| Compound | Symmetry | Case | Method | Remark | Result |
|---|---|---|---|---|---|
| ZnAl2SrBa7As8 | Cmc21, No. 36 | - | ML-r2SCAN and r2SCAN+rVV10 | - | static ε_r 17.4 |
| tantalum phosphorus oxide glass (P/(Ta+P) = 0.38) | - | - | ML-r2SCAN+rVV10 | a learned potential made the glass | E_form -2.77 eV/atom |
| GaNi4Si7 | P-3, No. 147 | - | ML-r²SCAN | - | E_form -0.33 eV/atom |
| USr2K3O6 | C2/m, No. 12 | - | ML-r2SCAN+U | - | conduction-band effective mass 5.3 m_e |
| Cu2SrO3 | Cmmm, No. 65 | - | ML-r²SCAN | - | average linear thermal expansion coefficient at 300 K 11.6 ×10⁻⁶ K⁻¹ |
| Bi2SnInAg4 | Imma, No. 74 | - | ML-r²SCAN | - | predicted bandgap 0.00 eV |
| RhZnMn2Zr4 | P1, No. 1 | - | ML-r²SCAN | - | predicted bandgap 0.00 eV |
| PbZn2S4 | I-42m, No. 121 | - | ML-DD-RSH-CAM with spin-orbit coupling | - | predicted bandgap 2.10 eV |
| Nb3SrO7N | Cm, No. 8 | - | ML-HSE | - | ion-clamped dielectric constant 4.68 |
| GaIn2TlCl6 | R-3, No. 148 | - | ML-HSE | - | predicted bandgap 3.55 eV |
| As–Sb–Se–S glass (19 at.% As, 6 at.% Sb, 9 at.% Se and 66 at.% S) | - | - | ML-r2SCAN+D3 | a learned potential made the glass | E_form -0.01 eV/atom |
| AlF3 | Cmcm, No. 63 | Ho(Al) center | ML-r2SCAN with HSE06 band edges | further charges may be stable; 4f levels left out | trap level E_t − E_v (+1/0) 2.25 eV |